| compound | method | remark | valence band offset ΔEv (positive if lower in BaTiO3) [eV] |
|---|---|---|---|
| BaZrO3–BaTiO3 heterointerface, coherently strained to (001)-oriented LaInO3 | an ML model of a dielectric-dependent hybrid with spin–orbit coupling | this method failed a lab check | -0.77 |